Estimates for ideal, clean interfaces

Calculations on Ni(001) on top of Ta-ended CuAl2-structured Ta2B(001) with surrogate r²SCAN+rVV10 (remark: this method has passed no lab check, and failed one on pairs that react) yield a W_sep of 5.4 J/m2. With surrogate r²SCAN+rVV10, we obtain for a film of YSe(100) on GaAs(100) (remark: this method failed a lab check: work of separation) a W_sep of 1.1 J/m2. Calculations on Pnma SrRuO3(010) on R-3c LaCuO3(01-12) with surrogate r²SCAN+rVV10 yield a W_sep of 3.5 J/m2. Calculations on a film of NbAu2(10-11) on ZnSb2O6(100) with surrogate r²SCAN+rVV10 (remark: this method failed a lab check: work of separation) yield a W_sep of 2.4 J/m2.